## C14H15BrO2 in P21
ML-hybrid DFT (HSE06) results
predicted band gap: 4.40 eV

## Sr2Nb2O7 in Cmc21
ML-hybrid DFT (HSE06) results
predicted band gap: 4.18 eV

## O9Sr8 in P4/ncc
ML-hybrid DFT (HSE06) results
predicted band gap: 4.35 eV

## Dy2O2Te (dysprosium oxide telluride) in I4/mmm
an ML model of an optimally tuned hybrid with spin-orbit coupling results
remark: 4f levels left out
predicted band gap: 2.00 eV

## Au5BiMg in P4/mmm
ML-hybrid DFT (HSE06) results
predicted band gap: 0.00 eV

## KPuSe4 in P4/nbm
ML-HSE06+D3 results
predicted band gap: 1.48 eV

## Be26Cd9SnTe36 in P-4m2
ML-HSEsol results
predicted band gap: 1.00 eV

## Ti4Mn3MoN4 in I-42m
ML-hybrid DFT (HSE06) results
predicted band gap: 0.00 eV

## Sr2OIBr in C2/m
ML-hybrid DFT (HSE06) results
predicted band gap: 4.50 eV

## GeHf2NbSb5 in Cmc2_1
ML-hybrid DFT (HSE06) results
predicted band gap: 0.00 eV

## GaO64Sc31 in Cm
ML-hybrid DFT (HSE06) results
predicted band gap: 5.31 eV

## Au7Ca7Ga5In11Rh7 in F-43m
ML-hybrid DFT (HSE06) results
predicted band gap: 0.00 eV